At the ML-r2SCAN+rVV10 level, the HoHg(100)/NiSi2(110) interface (remark: this method failed a lab check) shows a work of separation per unit area of 3.3 J m-2.